A fitted model's guesses for known or invented materials

ML-r2SCAN and r2SCAN+rVV10 run on BeSmCsS3 [Cmcm] finished: static k value = 10.2
ML-r²SCAN run on Ga2Sr5Si2N8 [Pbcn] finished: static k value = 16.7
ML-r²SCAN run on Hf3Ca2O8 [C2/m] finished: static k value = 14.8
ML-r²SCAN run on BaOH·H2O [P21/c] finished: static k value = 11.5
ML-r2SCANh run on RhSnCuBaS5 [P-4m2] finished: static k value = 12.6
ML-r2SCANh run on Ga2CaO4 [Fddd] finished: static k value = 10.0
ML-r²SCAN run on Fe3AcK12Te9AsSe [Cc] finished: static k value = 9.3
ML-r²SCAN run on Mg2As2O7 [P-1] finished: static k value = 8.6
ML-r2SCAN and r2SCAN+rVV10 run on Na2ThI4Cl2 [P42/mnm] finished: static k value = 6.7
ML-HSE06 run on C7H15NO5 [Fddd] finished: static k value = 3.93
ML-r2SCAN+U, with HSE06's ε∞ run on AlLiSiO4 [Pnma] finished: static k value = 8.3
ML-r²SCAN run on AlGaC3O6 [R-3c] finished: static k value = 8.5
ML-r²SCAN run on WCa2O5 [C2/m] finished: static k value = 8.4
ML-r2SCANh run on ZnY2O4 [Fd-3m] finished: static k value = 16.2
ML-r2SCAN and r2SCAN+rVV10 run on RbAg2BiCl6 [R3] finished: static k value = 9.4
ML-r²SCAN run on AgAl2NbTiO8 [Cmc21] finished: static k value = 17.6
ML-HSEsol run on MgSiAs2 [I-42d] finished: static k value = 10.5
ML-r2SCAN+U and HSE06 run on Co3OF5 [Amm2] finished: static k value = 7.4
ML-r2SCAN and r2SCAN+rVV10 run on Sr14Ge3As12 [Imma] finished: static k value = 18.4
ML-r²SCAN run on SrC2O2N2 [R3c] finished: static k value = 8.7
ML-r²SCAN run on Ca3TeO6 [Ia-3] finished: static k value = 9.3
ML-r2SCAN+U, with HSE06's ε∞ run on Ni2SiO5 [P-6m2] finished: static k value = 8.1
ML-HSE06 run on RhKGeSeS3 [R-3] finished: static k value = 9.1
ML-r2SCAN+U and HSE06 run on SnTiSO6 [P1] finished: static k value = 23.8
ML-r²SCAN run on Li2BeSiS4 [Imm2] finished: static k value = 6.9
ML-r2SCAN, with HSE06's ε∞ run on IrCd3MnScS7 [P-1] finished: static k value = 16.0
ML-r²SCAN run on TiCoSbO6 [P-31c] finished: static k value = 27.6
ML-r2SCAN+U and HSE06 run on Ni2SiNb4O14 [C2/c] finished: static k value = 22.3
ML-r2SCAN+U and HSE06 run on SrNi2F6 [P42/mnm] finished: static k value = 5.97
ML-r²SCAN run on BiThLiTe [P-3m1] finished: static k value = 18.1
ML-r2SCAN and r2SCAN+rVV10 run on Ca3GeO4 [P4/mmm] finished: static k value = 58.6
ML-r2SCANh run on In2Sc4O9 [P-3c1] finished: static k value = 15.5